# Neural-network predictions for known or invented materials

[ML-r²SCAN] Ge2P (P-62m): width of the hyperbolic region = 0.232 eV
[ML-r²SCAN] PtInMg (C2/m): width of the hyperbolic region = 0.000 eV
[ML-r²SCAN] InSn4Al5 (C2/m): width of the hyperbolic region = 0.000 eV
[ML-r²SCAN] ZnNi2Zr4 (R-3m): width of the hyperbolic region = 0.000 eV
[ML-r²SCAN] Ca2ThIr2 (I4/mmm): width of the hyperbolic region = 0.000 eV
[ML-r²SCAN] ZnMn4SiC2 (P-6m2): width of the hyperbolic region = 0.000 eV
[ML-r²SCAN] Pd4GeB2Te (P-6m2): width of the hyperbolic region = 0.000 eV
[ML-r²SCAN+rVV10] CoPtS4 (P2/m): width of the hyperbolic region = 0.000 eV
[ML-r²SCAN] MnMg14Y (Amm2): width of the hyperbolic region = 0.000 eV
[ML-r²SCAN] Hf2Mg4Sc2Si3Pd (P2): width of the hyperbolic region = 0.000 eV
[ML-r²SCAN] Ca2Ir4PtB4 (Fmmm): width of the hyperbolic region = 0.000 eV
[ML-r²SCAN] SnCu2InNb14Ge2 (Cm): width of the hyperbolic region = 0.000 eV
[ML-r²SCAN] Fe2In5Ga (Cmcm): width of the hyperbolic region = 0.000 eV
[ML-r²SCAN] Sn7Co2Y3 (Cmmm): width of the hyperbolic region = 0.000 eV
[ML-r²SCAN] Zn2PtGa (Pmmn): width of the hyperbolic region = 0.000 eV
[ML-r²SCAN] Th3As (Pbcm): width of the hyperbolic region = 0.000 eV